Estimates for ideal, clean interfaces

Crystal & Theory & Remark & Result \\
\hline
monoclinic HfZrO4(001) [ferroelectric hafnia (100)] grown on HoN(100) & ML-estimated r2SCAN+rVV10 & - & separation work 1.68 J/m^2 \\
Pnma Ir2Si(001) on I4/mcm Cr5B3(001) & ML-estimated r2SCAN+rVV10 & - & separation work 5.28 J/m^2 \\
cubic CdS(100) grown on InGaAs2(100) [zincblende (110)] & ML-estimated r2SCAN+rVV10 & - & separation work 1.03 J/m^2 \\
Ba(110) on Ti5Si3(10−10) (Mn5Si3 structure) & ML-estimated r2SCAN+rVV10 & this method has passed no lab check, and failed one on pairs that react & ideal work of separation (W_sep) 1.85 J/m^2 \\
P63/mcm Hf5Si3(10-10) on Fm-3m Xe(110) & ML-estimated r2SCAN+rVV10 & this method failed a lab check: work of separation & separation work 0.2 J/m^2 \\
hexagonal C(0001) grown on PbI2(0001) & ML-estimated r2SCAN+rVV10 & this method failed a lab check: work of separation & separation work 0.21 J/m^2 \\
rhombohedral Al2O3(01-12) grown on AlAsO4(01-12) & ML-estimated r2SCAN+rVV10 & - & separation work 1.73 J/m^2 \\
F-43m BP(110) on F-43m CdSe(110) & ML-estimated r2SCAN+rVV10 & - & separation work 0.7 J/m^2 \\
GeAsSe(001) grown on BaS(100) & ML-estimated r2SCAN+rVV10 & - & separation work 0.37 J/m^2 \\
F-43m ZnSe(111)B on Fm-3m CaF2(111) & ML-estimated r2SCAN+rVV10 & - & separation work 0.55 J/m^2 \\
Nb3B4(001) grown on LaNbO4(010) & ML-estimated r2SCAN+rVV10 & this method failed a lab check: work of separation & separation work 1.58 J/m^2 \\
Si(110) grown on MgSiAs2(100) & ML-estimated r2SCAN+rVV10 & - & separation work 1.67 J/m^2 \\
Pm-3n Nb3Sn(110) on I-4 Cu2ZnSnS4(001) & ML-estimated r2SCAN+rVV10 & this method failed a lab check: work of separation & separation work 3.66 J/m^2 \\
Al(110) grown on CsCl(100) & ML-estimated r2SCAN+rVV10 & this method failed a lab check: work of separation & separation work 0.4 J/m^2 \\
interface between Ti(0001) and YTaO4(−111) & ML-estimated r2SCAN+rVV10 & this method failed a lab check: a work of adhesion's change between two substrates & ideal work of separation (W_sep) 2.45 J/m^2 \\
LaNi2(111) grown on trigonal La2O3(0001) & ML-estimated r2SCAN+rVV10 & this method failed a lab check: work of separation & separation work 1.29 J/m^2 \\